Estimated by a model fitted to DFT

{"compound": "Pm-3m ScPt3(111) on P3121 GeO2(10-10)", "method": "ML-estimated r²SCAN+rVV10", "remark": "this method failed a lab check: work of separation", "work of interfacial separation [J m-2]": 3.06}